# Approximate values from a learned model for real and hypothetical materials (not simulated directly)

BaBe2Zn2Ge2 (#63) / ML-r²SCAN / σ_abs/V for a small spherical nanoparticle in water at λ = 400–700 nm: 10 μm²/μm³
La5Zn4Te4Ru2 (#71) / ML-r²SCAN / σ_abs/V for a small spherical nanoparticle in water at λ = 400–700 nm: 12 μm²/μm³